ML estimates for real and hypothetical materials (not calculations)

## Ca$_{19}$MnGa$_8$N$_8$ (space group P1, #1), Ca/Ga site exchange, charge: 0
ML-DFT (r2SCAN) results
energy to exchange two nearby atoms: 2.21 eV

## amorphous Sb$_{18}$Ge$_7$Se$_{75}$
ML-r2SCAN+rVV10 results
remark: a learned potential made the glass
density: 4.70 g/cm³

## double-layer TaRhTe$_4$
ML-r2SCAN+rVV10 results
remark: this method failed a lab check
work of separation: 0.356 J/m²

## amorphous As6Ge8Sb9Te77
ML-r2SCAN+D3 results
remark: a learned potential made the glass
estimated gap without tail states: 0.90 eV

## amorphous Sb52Zr24Sn24 oxide
ML-r2SCAN+rVV10 results
remark: a learned potential made the glass
density: 5.85 g/cm³

## double-layer Ta$_3$Br$_8$
ML-r2SCAN+rVV10 results
remark: this method failed a lab check
work of separation: 0.238 J/m²

## amorphous S$_{17}$Bi$_{13}$Se$_{70}$
an ML model of a learned potential results
density: 4.25 g/cm³

## Y$_2$Co$_5$Si$_4$ (space group Fmmm, #69)
ML-DFT (r2SCAN) results
formation energy: -0.58 eV/atom

## amorphous 44.9Lu$_2$O$_3$–55.1HfO$_2$ (mol%)
ML-r2SCAN+rVV10 results
remark: a learned potential made the glass
formation energy: -3.75 eV/atom

## CsGaP$_2$SeS$_6$ (space group C2, #5)
ML-r2SCAN+rVV10 results
estimated band gap: 2.50 eV

## CeHg$_3$S$_2$F$_6$ (space group C2/m, #12)
ML-r2SCAN+rVV10 results
hole mass: 1.93 m_e

## Zr2PtAl (space group P4/mmm)
ML-DFT (r2SCAN) results
shear modulus: 39.2 GPa